Approximate values from a learned model for possibly hypothetical materials (not first-principles results):

| compound | symmetry | case | theory | remark | result |
|---|---|---|---|---|---|
| LiSr2CuAs2 | P-6m2 | As vacancy | ML-DD-RSH-CAM | further charges may be stable | (+/0) thermodynamic transition level above the valence band edge 1.09 eV |
| Bi | R-3m, No. 166 | dilute Mo impurity | ML-r2SCAN+rVV10 | - | solution energy referenced to the solute's elemental chemical potential 3.15 eV |